Estimates, from a fitted model

ML-estimated static dielectric constant
Mg0.8ZrTa2Co0.2O8, 26.2
Hf9Zr3SiO26, 21.1
BaH2MoO5 [C2/c], 9.0
Mn2InPO6, 11.8
CaPr2Te5O14, 17.2
Sr5SnMo3O16, 16.3
cubic KTa0.999I0.001O3 [Pm-3m], 513
Ag3B4GaO9, 7.9
Pr2Nd12P3I3O27, 15.3
ZrI4, 6.9
AgHoGeO4, 10.8
YbPO3, 10.1
BaSrCe0.018HoNbO6.036, 35.2
ZnZrSe3, 23.7
YbGd3S6, 18.8
SmFe0.75Cr0.25O3, 25.6